Estimated by a model fitted to DFT

[ML-estimated DFT-HSE06] C in Fd-3m, Be on C's site next to Sc on C's site: pair binding energy for Be_{C}^{1-} + Sc_{C}^{1-} -> (Be_{C}-Sc_{C})^{2-} (positive if bound) = 0.86 eV
[surrogate DFT-HSE06] diamond cubic silicon, vanadium interstitial defect adjacent to a substitutional nitrogen impurity: pair binding energy for N_{Si}^{0} + vanadium_{i}^{1+} -> (N_{Si}-vanadium_{i})^{1+} (positive if bound) = 1.89 eV
[ML-estimated DFT-HSE06] rutile titania, scandium-on-titanium substitution adjacent to a niobium-on-titanium substitution (ScTi–NbTi): pair binding energy for Fermi level at the host's own trapped hole's level (positive if bound) = 0.03 eV
[ML-DFT-HSE06] wurtzite aluminum nitride in P63mc, potassium interstitial defect adjacent to a chromium interstitial defect (K_{i}–Cr_{i}): pair binding energy for Cr_{i}^{0} + K_{i}^{1+} -> (Cr_{i}-K_{i})^{1+} (positive if bound) = 0.5 eV
[ML-estimated DFT-HSE06] zinc-blende GeSi, copper interstitial defect adjacent to a phosphorus-on-silicon substitution (Cu_{i}–P_{Si}), an ordered alloy: pair binding energy for n-type limit, E_F = E_c (positive if bound) = 0.61 eV
[ML-DFT-HSE06] m-hafnia, carbon interstitial defect adjacent to a phosphorus-on-hafnium substitution (C_{i}–P_{Hf}): pair binding energy for P_{Hf}^{1+} + C_{i}^{0} -> (P_{Hf}-C_{i})^{1+} (positive if bound) = 2.29 eV
[estimated DFT-HSE06] zinc-blende gallium(III) arsenide in F-43m, sodium interstitial defect adjacent to a rhenium-on-gallium substitution (Na_{i}–Re_{Ga}): pair binding energy for p-type limit, E_F = E_v (positive if bound) = -0.45 eV
[ML-predicted DFT-HSE06] IGZO in P2/m, hydrogen interstitial defect adjacent to an yttrium-on-indium substitution (H_{i}–Y_{In}), an ordered alloy: pair binding energy for Y_{In}^{0} + H_{i}^{1+} -> (Y_{In}-H_{i})^{1+} (positive if bound) = 0.17 eV
[estimated DFT-HSE06] h-boron nitride, nitrogen monovacancy adjacent to a tungsten-on-boron substitution (VN–WB): pair binding energy for E_F = E_v + E_g/2 (positive if bound) = 3.63 eV
[ML-estimated DFT-HSE06] α-quartz silicon dioxide in P3221, sodium interstitial defect adjacent to a potassium interstitial defect (Na_{i}–K_{i}): pair binding energy for K_{i}^{1-} + Na_{i}^{1+} -> (K_{i}-Na_{i})^{0} (positive if bound) = 1.94 eV
[ML-estimated DFT-HSE06] baddeleyite (zirconium dioxide), yttrium-on-zirconium substitution adjacent to a selenium-on-oxygen substitution (YZr–SeO): pair binding energy for Se_{O}^{0} + Y_{Zr}^{1-} -> (Se_{O}-Y_{Zr})^{1-} (positive if bound) = 0.13 eV
[ML-DFT-HSE06] 2H-molybdenum disulphide in P63/mmc, titanium-on-molybdenum substitution adjacent to a rhenium-on-molybdenum substitution (TiMo–ReMo): pair binding energy for neutral pair from neutral constituents (positive if bound) = 1.28 eV